Surrogate-model predictions for materials that may not exist (not simulated directly)

Calculations on SrAcYH4S2 (space group I4/mmm) with ML-r2SCAN+rVV10 yield a shear modulus of 45 GPa.
With ML-r2SCAN meta-GGA, we obtain for Ca10Al4Ga3Cu3 (space group I4/mcm) a shear modulus of 23 GPa.
Calculations on Zn2Cu4Si5Mo10 (space group P-4m2) with ML-r2SCAN meta-GGA yield a shear modulus of 109 GPa.
With ML-r2SCAN meta-GGA, we obtain for Ca3MgPt2 (space group P4/mmm) a shear modulus of 23 GPa.
With ML-r2SCAN meta-GGA, we obtain for Rh3CuZn4 (space group I4/mmm) a shear modulus of 73 GPa.
Calculations on Ba3CaMgGe2S30 (space group P21/c) with ML-r2SCAN meta-GGA yield a shear modulus of 11 GPa.
Calculations on AcNi2 (space group Fd-3m) with ML-r2SCAN meta-GGA yield a shear modulus of 26 GPa.
Calculations on La2Pd2GeSb (space group P-6m2) with ML-r2SCAN meta-GGA yield a shear modulus of 30 GPa.